Surrogate-model predictions

formula; theory; remark; result
film of trigonal HfS2(0001) on hexagonal BaAgP(10-10); ML-r²SCAN+rVV10; -; ideal work of separation (W_sep) 0.45 J/m2
film of fluorite-type NiSi2(111) on hexagonal ZnO(0001)B; ML-r²SCAN+rVV10; this method failed a lab check: work of separation; ideal work of separation (W_sep) 2.02 J/m2
film of cubic YPt3(100) on tetragonal TiAl3(112); ML-r²SCAN+rVV10; -; ideal work of separation (W_sep) 4.58 J/m2
film of orthorhombic FeB(210) on cubic BaNbO3(100); ML-r²SCAN+rVV10; -; ideal work of separation (W_sep) 2.49 J/m2
film of fcc Rh(110) on monoclinic TaSe3(10-1); ML-r²SCAN+rVV10; -; ideal work of separation (W_sep) 1.51 J/m2
Pm-3m ZrIr3(111) on F-43m InSb(111)A; ML-r²SCAN+rVV10; this method failed a lab check: work of separation; ideal work of separation (W_sep) 2.27 J/m2
film of hexagonal WB2(0001) on cubic Laves phase HfMo2(110); ML-r²SCAN+rVV10; -; ideal work of separation (W_sep) 5.09 J/m2
film of rutile IrO2(101) on orthorhombic SrNbO3(010); ML-r²SCAN+rVV10; -; ideal work of separation (W_sep) 3.13 J/m2
film of antiperovskite Sr3BiN(110) on SiC(110) [F-43m]; ML-r²SCAN+rVV10; -; ideal work of separation (W_sep) 1.98 J/m2
Pnnm Zr2Se(110) on Fd-3m MgCu2(110); ML-r²SCAN+rVV10; -; ideal work of separation (W_sep) 2.84 J/m2
film of CaCu5-type ThIr5(10-10) on trigonal CaZn2As2(10-11); ML-r²SCAN+rVV10; this method failed a lab check: work of separation; ideal work of separation (W_sep) 2.04 J/m2
film of trigonal Te(10-10) on tetragonal Ba2SnO4(001); ML-r²SCAN+rVV10; -; ideal work of separation (W_sep) 0.36 J/m2
F-43m CdTe(111)B on P-3m1 SrMg2Sb2(0001); ML-r²SCAN+rVV10; -; ideal work of separation (W_sep) 0.81 J/m2
Pt(111)–tetragonal zirconia-type HfO2(001) interface; ML-r²SCAN+rVV10; this method failed a lab check: a work of adhesion's change between two substrates; separation work 1.27 J/m2
film of hexagonal MgB2(0001) on hexagonal Be(10-11); ML-r²SCAN+rVV10; -; ideal work of separation (W_sep) 4.37 J/m2
Pm-3n Mo3Si(100) on Pm-3m ScAl3(111); ML-r²SCAN+rVV10; -; ideal work of separation (W_sep) 3.46 J/m2